Machine-learning estimates, not calculations

{"compound": "3C-SiC", "space_group": "F-43m, #216", "system": "migration of the Ti_Si–V_Si pair, neutral", "method": "ML-estimated r²SCAN", "migration barrier [eV]": 5.29}